Rb2Cr4O13 [P2_1/c]; ML-r2SCAN; static dielectric constant 6.39
Cu4SnP10 [R3m]; ML-r2SCAN; static dielectric constant 16.9
Ra4Hf3B6O20 [P-1]; ML-r2SCAN; static dielectric constant 12.2
K2Sc2HfSe6 [C2/m]; ML-r2SCAN; static dielectric constant 15.2
C16H19N2Sb [P-1]; ML-r2SCAN; static dielectric constant 4.31
KNaPa2S5 [P6mm]; ML-r²SCAN and r²SCAN+rVV10; static dielectric constant 17.0
Tb2SmSe2SCl3 [P-1]; ML-r²SCAN and r²SCAN+rVV10; static dielectric constant 12.0
MgB2O4 [P2_1]; ML-r2SCAN; static dielectric constant 9.2
CrInSbMoF10 [P-1]; ML-r²SCAN+U and HSE06; static dielectric constant 10.7
Nd3AlO6 [R-3]; ML-r²SCAN0; static dielectric constant 13.6
Bi3InSe6 [R3m]; ML-r²SCAN and r²SCAN+rVV10; static dielectric constant 50.2
Na2Zr3S2O6 [P-1]; ML-HSE06; static dielectric constant 13.6
Cs6H5F [Pmmm]; ML-r2SCAN; static dielectric constant 9.2
Na2Li4Cu3P3S12 [P1]; ML-r2SCAN; static dielectric constant 8.9
SeS2 [C2]; ML-r²SCAN and r²SCAN+rVV10; static dielectric constant 6.7
Sr3HfGe2O9 [P-3m1]; ML-PBEsol+U; static dielectric constant 27.9
FrMnMo2O8 [Ccc2]; ML-r²SCAN+U and HSE06; static dielectric constant 8.1
La2CrO6 [C2/c]; ML-HSE06; static dielectric constant 17.2
ordered Na0.5Cs0.5ReO4 [I-4]; ML-r2SCAN; static dielectric constant 5.79
BaLaV2O3N3 [P1]; ML-HSE06; static dielectric constant 31.8
Zn7CoGe4O16 [I-42d]; ML-r²SCANh; static dielectric constant 8.1
Ca4As3 [Pbam]; ML-r²SCAN and r²SCAN+rVV10; static dielectric constant 17.0
Be4Si3Sn2O14 [P2_1/m]; ML-r2SCAN; static dielectric constant 7.2
B3S3Cl3 [P6_3/m]; ML-r2SCAN; static dielectric constant 3.80